{"compound": "rhombohedral Ga2AlBa3Sb6", "space_group": "R-3m", "method": "ML-r2SCAN+rVV10", "interband ε2 (0.75 eV)": 13.2}
{"compound": "monoclinic Ag6MgY2", "space_group": "C2/m", "method": "ML-r2SCAN", "interband ε2 (0.75 eV)": 44.8}
{"compound": "La2Pd4SnGe3", "space_group": "P-4m2", "method": "ML-r2SCAN", "interband ε2 (0.75 eV)": 36.9}
{"compound": "tetragonal Na4Ag3MgSm2", "space_group": "P-4m2", "method": "ML-r2SCAN", "interband ε2 (0.75 eV)": 50.1}
{"compound": "tetragonal IrPrPC", "space_group": "P4/nmm", "method": "ML-r2SCAN", "interband ε2 (0.75 eV)": 6.9}
{"compound": "trigonal Cr2Sb3Te5", "space_group": "P-3m1", "method": "ML-r2SCAN+rVV10", "interband ε2 (0.75 eV)": 17.0}
{"compound": "orthorhombic Rh4RuCe2B4", "space_group": "Fmmm", "method": "ML-r2SCAN", "interband ε2 (0.75 eV)": 32.1}
{"compound": "tetragonal CaMg2La3", "space_group": "P4/mmm", "method": "ML-r2SCAN", "interband ε2 (0.75 eV)": 45.8}